Surrogate-model predictions

ML-estimated HSE06 run on monoclinic HfO2, extra, interstitial F atom beside As at a Hf site (remark: shallow levels aren't counted) finished: energy of the +1/0 transition above the valence band top = 0.96 eV
ML-predicted HSE06 run on bixbyite In2O3, Si atom occupying an In site next to a Cr atom at an interstitial site (remark: shallow levels aren't counted) finished: +2/+1 level relative to the VBM = 2.18 eV
surrogate HSE06 run on HfZrO4 (Pc), substitutional Ta on the Hf site paired with substitutional Li on the Hf site at nearest-neighbour distance, an ordered alloy finished: binding energy (positive if they attract) (Li_Hf(-1) + Ta_Hf(+1) → Li_Hf–Ta_Hf(0)) = 0.43 eV
ML-estimated HSE06 run on tetragonal SrTiO3 (I4/mcm), zirconium substituting for titanium next to interstitial sodium finished: pair binding energy for a Fermi level at the conduction band's bottom = -0.18 eV
ML-estimated HSE06 run on 3C-SiC, single Ni interstitial in the first coordination shell of the Cr_i defect finished: binding energy (Fermi level at the conduction band's bottom) = 0.76 eV
ML-predicted HSE06 run on C (Fd-3m), complex of the C monovacancy and one Pt atom in place of a host C atom at nearest-neighbour separation finished: binding energy of the 0 complex = 8.94 eV
ML-estimated HSE06 run on cubic Sc2O3, Y substituting for Sc next to the Ga-on-Sc substitution finished: binding energy of the complex formed via Ga_Sc(+1) + Y_Sc(0) → Ga_Sc–Y_Sc(+1) = 0.24 eV
ML-estimated HSE06 run on argutite (GeO2), sodium at a germanium site beside manganese substituting for germanium finished: complex binding energy with E_F at the valence band's top = 0.43 eV
surrogate r2SCAN run on Ru, Ru-site Sc with an adjacent Ru vacancy, hcp finished: migration barrier = 2.38 eV
estimated HSE06 run on rutile (TiO2), Sc on Ti's site next to interstitial F finished: binding energy in the neutral charge state = 0.62 eV
ML-HSE06 run on AlAs, +3 state of Re interstitial, zinc-blende finished: kinetic barrier to long-range diffusion = 1.61 eV
ML-HSE06 run on m-ZrO2, W at a site normally held by Zr and N at a site normally held by O side by side finished: binding energy (positive if they attract) (Fermi level at mid-gap) = 1.28 eV
ML-estimated HSE06 run on 2H-WSe2 (P63/mmc), P_Se substitution beside Fe on the W site (remark: shallow levels aren't counted) finished: 0/-1 charge-state transition energy above the VBM = 0.32 eV
ML-predicted r2SCAN run on ZnSe (F-43m), La_Zn–V_Zn pair in charge state -1, zinc-blende finished: migration energy = 1.82 eV
ML-estimated r2SCAN run on ZrN, As_N–V_N complex, rock-salt finished: migration enthalpy = 3.87 eV
ML-predicted HSE06 run on h-BN (P63/mmc), Ni_B-Y_B complex (remark: shallow levels aren't counted) finished: -1/-2 charge-state transition energy above the VBM = 4.52 eV
ML-predicted HSE06 run on GaAs (F-43m), Hf atom at an interstitial site with charge +2, zinc-blende finished: migration energy = 1.76 eV
ML-predicted HSE06 run on zinc-blende InP, 1NN complex of the N interstitial with Zn substituting for In finished: equilibrium binding energy at the conduction band's bottom = -0.12 eV
estimated HSE06 run on zircon (ZrSiO4), first-neighbour pair formed by the Cu interstitial and the Ta_Zr substitutional defect (remark: shallow levels aren't counted) finished: ε(+1/0) referenced to the valence band edge = 5.04 eV
ML-estimated r2SCAN run on HfSiO4 (I41/amd), interstitial Ta atoms in charge state +3, zircon-type finished: hopping barrier for long-range diffusion = 0.96 eV
ML-HSE06 run on α-quartz SiO2, zirconium atom occupying a silicon site paired with a nitrogen atom at an interstitial site (remark: shallow levels aren't counted) finished: +2/+1 level relative to the VBM = 0.81 eV
ML-HSE06 run on cubic ZnTe, nearest-neighbour configuration of a vacancy on the Te sublattice and Be at a site normally held by Zn (remark: shallow levels aren't counted) finished: +2/0 level relative to the VBM = 1.07 eV
ML-estimated HSE06 run on MgO (Fm-3m), Ba substituting for Mg immediately neighbouring Li at an interstitial site (remark: shallow levels aren't counted) finished: +1/-1 ionization level above the VBM = 6.49 eV
ML-HSE06 run on c-Si, complex of a Mn interstitial and interstitial Na finished: energy gain upon Mn_i(0) + Na_i(+1) + e⁻ → Mn_i–Na_i(0) = 0.35 eV
ML-HSE06 run on In0.5Ga0.5As, with In and Ga in alternate (001) planes (the real alloy is mostly random), Pd interstitial [+1] finished: long-range migration barrier = 0.33 eV
estimated r2SCAN run on Al2O3 (C2/m), interstitial Ru diffusion, θ-phase, charge +2 finished: migration enthalpy = 1.25 eV
ML-predicted HSE06 run on wurtzite GaN, first-neighbour pair formed by the Fe_Ga substitutional defect and W at a site normally held by Ga (remark: shallow levels aren't counted) finished: +3/+2 level below the conduction band minimum = 2.29 eV
estimated HSE06 run on β-Ga2O3 (C2/m), one Ga atom in an interstitial position and Mg at a site normally held by Ga side by side finished: binding energy (positive if they attract) (Mg_Ga(-1) + Ga_i(+3) → Mg_Ga–Ga_i(+2)) = 2 eV
ML-predicted HSE06 run on wurtzite ZnO (P63mc), complex of interstitial F and the O vacancy at nearest-neighbour separation finished: binding energy associated with v_O(+2) + F_i(-1) → v_O–F_i(+1) = 1.97 eV
ML-estimated HSE06 run on crystalline InGaZnO4, with Ga and Zn ordered in rows, substitutional Ag on the In sublattice paired with Nb on the Ga site finished: binding energy for all-neutral constituents = 5.18 eV
surrogate r2SCAN run on BeO (P63mc), Pt migration by the interstitial mechanism, wurtzite, charge +1 finished: diffusion barrier = 0.94 eV
ML-predicted HSE06 run on zinc-blende BAs, Re substituting for B next to Ga occupying one B site (remark: shallow levels aren't counted) finished: charge transition level (+2/+1) below the conduction band minimum = 1.29 eV